ML-r²SCAN+rVV10 gives Cu$_2$ZnSnSe$_4$(001) on CaGeF$_6$(11$\bar{2}$0) (R$\bar{3}$m) (remark: this method failed a lab check) a work of separation of 0.24 J/m².
ML-r²SCAN+rVV10 predicts that rhombohedral LaAlO$_3$(01$\bar{1}$2) on Cu$_6$Sn$_5$(001) (remark: this method failed a lab check) has a work of separation of 1.42 J/m².
ML-r²SCAN+rVV10 predicts that NiAl(110) on TiSi$_2$(001) (Fddd) (remark: this method failed a lab check) has a work of separation of 3.29 J/m².
ML-r²SCAN+rVV10 gives A15 W(110) on cubic ZnS(110) (remark: this method failed a lab check) a work of separation of 2.51 J/m².
ML-r²SCAN+rVV10 predicts that AgIn$_5$Se$_8$(001) on GaAs(110), fit 2 (remark: this method failed a lab check) has a work of separation of 0.32 J/m².
ML-r²SCAN+rVV10 gives Sb$_2$S$_3$(100) on hexagonal CdS(10$\bar{1}$0) (remark: this method failed a lab check) a work of separation of 0.32 J/m².
ML-r²SCAN+rVV10 gives Pmmn RuB2(100) on P63/mmc La(0001) (remark: this method failed a lab check) a work of separation of 3.45 J/m².
ML-r²SCAN+rVV10 predicts that Al(110) on Na$_2$O(111) (remark: this method failed a lab check) has a work of separation of 0.87 J/m².